Estimated by a model fitted to DFT

{"formula": "monoclinic HfO2", "case": "interstitial manganese paired with a N_i interstitial", "xc": "ML-predicted HSE06", "remark": "shallow levels aren't counted", "transition level above valence band (+1/0) [eV]": 2.93}
{"formula": "zinc-blende AlAs", "case": "Zr_int [+1]", "xc": "ML-r2SCAN", "long-range migration barrier [eV]": 2.13}
{"formula": "2H-AlN", "case": "H interstitial as a nearest neighbour of one Ga atom in place of a host N atom", "xc": "surrogate HSE06", "binding energy for all-neutral constituents [eV]": 2.48}
{"formula": "cubic GaAs", "case": "Sr_Ga-Te_As pair", "xc": "ML-estimated HSE06", "neutral-state association energy [eV]": 1.69}
{"formula": "orthorhombic Si2N2O", "case": "single Li interstitial and the Na-on-Si substitution side by side", "xc": "surrogate HSE06", "binding energy (positive if they attract) (between neutral defects) [eV]": 6.24}
{"formula": "monoclinic ZrO2", "case": "In substituting for Zr and the F_O substitutional defect on neighbouring sites", "xc": "ML-HSE06", "remark": "shallow levels aren't counted", "+1/0 level, VBM-referenced [eV]": 0.34}
{"formula": "quartz-type GeO2", "case": "B interstitial in the +1 charge state", "xc": "ML-predicted r2SCAN", "migration enthalpy [eV]": 1.75}
{"formula": "HfZrO4", "sg": "Pc", "case": "nearest-neighbor pair of P substituting for O and Cd at a Zr site, an ordered alloy", "xc": "ML-predicted HSE06", "binding energy for all-neutral constituents [eV]": 4.64}
{"formula": "β-Ga2O3", "case": "As on the O sublattice and the Zn_Ga substitutional defect side by side", "xc": "estimated HSE06", "pair binding energy at total charge +2 [eV]": 1.85}
{"formula": "cubic Y2O3", "sg": "Ia-3", "case": "W substituting for Y and a vacancy on the O sublattice on neighbouring sites", "xc": "ML-HSE06", "remark": "shallow levels aren't counted", "distance of the +2/+1 level below the conduction band [eV]": 2.05}
{"formula": "crystalline InGaZnO4, with Ga and Zn ordered in rows", "case": "nearest-neighbor pair of a sodium atom at an interstitial site and a zinc vacancy", "xc": "estimated HSE06", "complex binding energy, v_Zn(-2) + Na_i(+1) → v_Zn–Na_i(-1) [eV]": 2.01}
{"formula": "α-Al2O3", "sg": "R-3c", "case": "first-neighbour pair formed by Hf on the Al sublattice and Li substituting for Al", "xc": "ML-HSE06", "binding energy evaluated at the valence band's top [eV]": -0.17}
{"formula": "tetragonal SnO", "case": "As substituting for O with the Na-on-Sn substitution as its nearest neighbour", "xc": "ML-predicted HSE06", "remark": "shallow levels aren't counted", "thermodynamic -1/-2 level above the valence band [eV]": 0.57}
{"formula": "4H-SiC", "sg": "P63mc", "case": "Na_Si substitution next to a Ni_i interstitial", "xc": "surrogate HSE06", "remark": "shallow levels aren't counted", "depth of the 0/-1 level below the CBM [eV]": 1.98}
{"formula": "silicon", "case": "nearest-neighbour pair of an interstitial Fe atom and interstitial Fe", "xc": "surrogate HSE06", "equilibrium binding energy at mid-gap [eV]": 0.18}
{"formula": "SiGe, ordered as zinc blende (the real alloy is random)", "case": "nitrogen replacing a silicon atom beside substitutional iron on the silicon sublattice", "xc": "estimated HSE06", "association energy for Fe_Si(0) + N_Si(0) → Fe_Si–N_Si(0) [eV]": 0.29}